a-Ge$_{0.35}$S$_{0.35}$As$_{0.3}$ / an ML model of a learned potential / volumetric mass density: 3.87 g/cc
a-Y$_{0.45}$Sc$_{0.3}$Mg$_{0.25}$O$_{1.38}$ / an ML model of a learned potential / volumetric mass density: 4.30 g/cc
a-Al$_{0.83}$Ta$_{0.17}$O$_{1.67}$ / an ML model of a learned potential / volumetric mass density: 4.14 g/cc
amorphous Al51Sb49 oxide / an ML model of a learned potential / volumetric mass density: 3.98 g/cc
a-As$_{0.43}$Ge$_{0.37}$Ga$_{0.17}$Si$_{0.03}$ / an ML model of a learned potential / volumetric mass density: 4.79 g/cc
amorphous lanthanum yttrium silicon oxynitride (Y/(La+Y+Si) = 0.31, Si/(La+Y+Si) = 0.28, N/(N+O) = 0.07) / an ML model of a learned potential / volumetric mass density: 5.09 g/cc
a-La$_{0.57}$Al$_{0.26}$Si$_{0.17}$O$_{1.59}$ / an ML model of a learned potential / volumetric mass density: 4.97 g/cc
amorphous silicon yttrium tantalum oxynitride (Y/(Si+Y+Ta) = 0.42, Ta/(Si+Y+Ta) = 0.13, N/(N+O) = 0.21) / an ML model of a learned potential / volumetric mass density: 4.63 g/cc
amorphous silicon yttrium niobium oxynitride (Y/(Si+Y+Nb) = 0.22, Nb/(Si+Y+Nb) = 0.11, N/(N+O) = 0.07) / an ML model of a learned potential / volumetric mass density: 3.22 g/cc
amorphous silicon aluminum yttrium oxynitride (Al/(Si+Al+Y) = 0.2, Y/(Si+Al+Y) = 0.16, N/(N+O) = 0.16) / an ML model of a learned potential / volumetric mass density: 2.99 g/cc
a-Te$_{0.58}$Si$_{0.22}$As$_{0.2}$ / an ML model of a learned potential / volumetric mass density: 4.62 g/cc
a-Se$_{0.47}$As$_{0.33}$Sb$_{0.2}$ / an ML model of a learned potential / volumetric mass density: 4.74 g/cc
a-Te$_{0.41}$Se$_{0.32}$Ge$_{0.27}$ / an ML model of a learned potential / volumetric mass density: 4.75 g/cc
a-Te$_{0.77}$Ga$_{0.23}$ / an ML model of a learned potential / volumetric mass density: 5.42 g/cc
amorphous Sn43Si12Sb2S36Se7 / an ML model of a learned potential / volumetric mass density: 4.11 g/cc
a-Te$_{0.9}$Ge$_{0.07}$Si$_{0.03}$ / an ML model of a learned potential / volumetric mass density: 5.56 g/cc
amorphous silicon yttrium aluminum oxynitride (Y/(Si+Y+Al) = 0.3, Al/(Si+Y+Al) = 0.28, N/(N+O) = 0.19) / an ML model of a learned potential / volumetric mass density: 3.56 g/cc
amorphous silicon aluminum oxynitride (Al/(Si+Al) = 0.11, N/(N+O) = 0.39) / an ML model of a learned potential / volumetric mass density: 2.65 g/cc
a-Se$_{0.55}$As$_{0.45}$ / an ML model of a learned potential / volumetric mass density: 4.25 g/cc
a-Si$_{0.93}$Mg$_{0.07}$O$_{1.93}$ / an ML model of a learned potential / volumetric mass density: 2.21 g/cc
amorphous Sb44La37Sc19 oxynitride with 15% N / an ML model of a learned potential / volumetric mass density: 5.29 g/cc
amorphous Al70Si23Ta7 oxide / an ML model of a learned potential / volumetric mass density: 3.19 g/cc
amorphous germanium titanium oxynitride (Ti/(Ge+Ti) = 0.08, N/(N+O) = 0.28) / an ML model of a learned potential / volumetric mass density: 3.76 g/cc
amorphous S16As18Se66 / an ML model of a learned potential / volumetric mass density: 3.84 g/cc